Estimated by a model fitted to DFT

Selenium on the oxygen site adjacent to tungsten on the hafnium site in m-HfO2 was studied in ML-estimated hybrid DFT (HSE06) (remark: shallow levels aren't counted), where its (+/0) defect level below the bottom of the conduction band equals 2.36 eV.
Iron on the zirconium site adjacent to scandium on the zirconium site in monoclinic ZrO2 was studied in surrogate hybrid DFT (HSE06), where its pair binding energy (E_F = E_v + E_g/2, > 0 is attractive) equals -0.15 eV.
Within surrogate hybrid DFT (HSE06), boron on the aluminum site adjacent to the manganese interstitial in wurtzite AlN (remark: shallow levels aren't counted) is found to have a (3+/2+) defect level above the top of the valence band of 1 eV.
La on Si's site next to Zn on C's site in 4H-SiC (space group P63mc) was studied in ML-predicted hybrid DFT (HSE06) (remark: shallow levels aren't counted), where its (2+/+) defect level above the top of the valence band equals 0.45 eV.